| formula | method | remark | interfacial work of separation [J/m²] |
|---|---|---|---|
| orthorhombic AlInN2(100) [wurtzite (11-20)]/polar orthorhombic ZrO2(110) junction | ML-r2SCAN+rVV10 | this method failed a lab check | 2.29 |
| Im-3m Nb(110) on P21/c Ba2Bi2O5(100) | ML-r2SCAN+rVV10 | this method failed a lab check | 2.24 |
| tetragonal FePt(001)/γ-Sr2GeSe4(100) junction | ML-r2SCAN+rVV10 | this method failed a lab check | 1.67 |
| P4/mmm MnPt(101) on Pnma BaI2(001) | ML-r2SCAN+rVV10 | this method failed a lab check | 0.72 |
| rhombohedral KNdTe2(0001)/hexagonal ZrNi3(0001) junction | ML-r2SCAN+rVV10 | this method failed a lab check | 0.47 |
| P-6m2 GaSe(0001) on P42/mmc PtS(100) | ML-r2SCAN+rVV10 | this method failed a lab check | 0.56 |
| rhombohedral MoB2(10-14)/tetragonal Zr3Ge(100) junction | ML-r2SCAN+rVV10 | this method failed a lab check | 4.06 |
| orthorhombic TlAgTe(100)/cubic SiC2N4(110) junction | ML-r2SCAN+rVV10 | this method failed a lab check | 0.29 |
| Fm-3m SrF2(111) on P63/mmc WSe2(0001) | ML-r2SCAN+rVV10 | this method failed a lab check | 0.26 |
| rhombohedral CdCl2(0001)/cubic ZnSe(110) junction | ML-r2SCAN+rVV10 | this method failed a lab check | 0.18 |
| TiSi2(021) (Cmcm)/tetragonal MgF2(100) junction | ML-r2SCAN+rVV10 | this method failed a lab check | 0.36 |
| tetragonal HfH2(101)/cubic CdTe(110) junction | ML-r2SCAN+rVV10 | this method failed a lab check | 0.89 |
| cubic SrTe(100)/cubic Ir(100) junction, fit 3 | ML-r2SCAN+rVV10 | this method failed a lab check | 1.95 |
| α-CaF2(110)/orthorhombic Ba2ZnAs2(010) junction | ML-r2SCAN+rVV10 | this method failed a lab check | 0.65 |
| hexagonal Li3P(0001)/rhombohedral perovskite LaCuO3(10-14) junction | ML-r2SCAN+rVV10 | this method failed a lab check | 2.23 |
| cubic InSb(100)/cubic BaSe(100) junction | ML-r2SCAN+rVV10 | this method failed a lab check | 0.50 |
| cubic CaS(100)/tetragonal MnF2(100) junction | ML-r2SCAN+rVV10 | this method failed a lab check | 0.70 |
| Pnma Ca2Ge(011) on Pbcn Mo2C(010) | ML-r2SCAN+rVV10 | this method failed a lab check | 2.65 |
| bixbyite Gd2O3(110)/tetragonal ZrAl3(001) junction | ML-r2SCAN+rVV10 | this method failed a lab check | 1.56 |
| orthorhombic CuSe2(010)/tetragonal AlInAs2(100) [zincblende (110)] junction | ML-r2SCAN+rVV10 | this method failed a lab check | 0.76 |
| trigonal MgBe2N2(0001)/cubic Y2Ti2O7(100) junction | ML-r2SCAN+rVV10 | this method failed a lab check | 1.01 |
| I41md TaP(101) on P42/mnm GeO2(100) | ML-r2SCAN+rVV10 | this method failed a lab check | 1.86 |
| ζ-Fe2N-type W2C(010)/fcc Ga(110) junction | ML-r2SCAN+rVV10 | this method failed a lab check | 3.35 |
| tetragonal Zr3Te(110)/matlockite-type PbBrF(001) junction | ML-r2SCAN+rVV10 | this method failed a lab check | 1.39 |